{"formula": "Ag7Ti6F31", "sg": "R-3", "xc": "ML-DFT (r2SCAN)", "electron band mass [mₑ]": 20}
{"formula": "Sr0.5Pb0.5TiO3/SrZr0.25Sn0.75O3 heterostructure on a (001) LaGaO3 substrate", "xc": "an ML model of a dielectric-dependent hybrid with spin–orbit coupling", "remark": "this method failed a lab check", "valence band offset (first layer relative to the second layer) [eV]": 1.8}
{"formula": "CaIrO4", "sg": "P6322", "xc": "ML-DFT (r2SCAN)", "hole eff. mass [mₑ]": 5}
{"formula": "LaMoC", "sg": "P4/nmm", "case": "(001)-oriented surface", "xc": "ML-DFT (r2SCAN)", "electron work function [eV]": 2.9}
{"formula": "Ba3AgSbO6", "sg": "R-3c", "case": "Sb migration by the interstitial mechanism, charge: 1, path: the easiest", "xc": "ML-r2SCAN on a learned potential's paths", "migration energy [eV]": 0.9}
{"formula": "amorphous Mg2Ta2O7 on SiGe3", "xc": "ML-r2SCAN with hybrid band edges", "remark": "a learned potential made the glass; this method failed a lab check", "conduction band discontinuity (insulator relative to the semiconductor) [eV]": 2.0}
{"formula": "Sc3Sn3CoAu2", "sg": "P-62m", "xc": "ML-DFT (r2SCAN)", "incompressibility [GPa]": 102}
{"formula": "Sr2CaPtO6", "sg": "P21/c", "xc": "ML-DFT (r2SCAN)", "formation enthalpy [eV per atom]": -2.2}
{"formula": "Pnma MoO3(100) on P4/nbm BaAl2Te4(100)", "xc": "ML-r2SCAN+rVV10 with HSE06 band edges", "valence band offset (film relative to the substrate) [eV]": -2.9}
{"formula": "YCu8Ag3", "sg": "R3m", "case": "(11-20)-oriented surface", "xc": "ML-DFT (r2SCAN)", "NH3 adsorption energy using the regularized-restored SCAN (r²SCAN) functional [eV]": -1.2}
{"formula": "Ba2CrSbO6", "sg": "C2/m", "case": "(101)-oriented surface", "xc": "ML-r2SCAN+U", "IP [eV]": 3.6}
{"formula": "ZrPdPtRh", "sg": "R-3", "case": "(21-31)-oriented surface", "xc": "ML-DFT (r2SCAN)", "adsorption energy E_ads of O at the r2SCAN level [eV]": -0.7}
{"formula": "S in Cu at 750 K", "xc": "ML-DFT (r2SCAN)", "grain boundary segregation free energy [eV]": -0.9}
{"formula": "FeGa35N36", "sg": "P3m1", "case": "neutral N-site vacancy (V_N), μ_N at the N-rich limit", "xc": "ML-DFT (r2SCAN)", "E_f [eV]": 2.9}
{"formula": "Cd0.4375Mg0.5625S0.9375Se0.0625/GaAs on AlAs0.4375Sb0.5625(001)", "xc": "ML-HSE06 with spin–orbit coupling", "remark": "this method failed a lab check", "valence band offset (first layer relative to the second layer) [eV]": -1.9}
{"formula": "FeNiSb4O8F", "sg": "P3m1", "xc": "ML-r2SCAN+U+rVV10", "hole eff. mass [mₑ]": 2.9}